Properties predicted by machine learning for materials that may not exist (not first-principles results):

compound	functional	remark	formation energy [eV/atom]
amorphous Ge38S19Te43	ML-r2SCAN+rVV10	a learned potential made the glass	-0.03
amorphous Ga46Sb39Zn15 oxide	ML-r2SCAN+rVV10	a learned potential made the glass	-1.76
melt-quenched amorphous Sn8Ge5Sb6Te81	ML-r2SCAN+rVV10	a learned potential made the glass	0.05
melt-quenched amorphous 52.3GeO2·18.8Ga2O3·15.4In2O3·13.4SnO2	ML-r2SCAN+rVV10	a learned potential made the glass	-1.81
amorphous Co50Al46Fe4	ML-r2SCAN meta-GGA	a learned potential made the glass	-0.19
amorphous In79Sn17Ge4 oxide	ML-r2SCAN+rVV10	a learned potential made the glass	-1.78
melt-quenched amorphous 80.2HfO2·14.4Nb2O5·5.4Al2O3	ML-r2SCAN+rVV10	a learned potential made the glass	-3.47
amorphous Sb21Si27Se52	ML-r2SCAN+rVV10	a learned potential made the glass	-0.24